Estimates for ideal, clean interfaces

Within surrogate r2SCAN+rVV10, Pcca BiGaO₃ (010) covered by Cmcm Ta₃N₅ (110) is found to have a work of separation of 0.8 J/m². Within surrogate r2SCAN+rVV10, P63/mmc Pr(0001) on P-3m1 Co2AlSi2(0001) is found to have a work of separation of 3.7 J/m².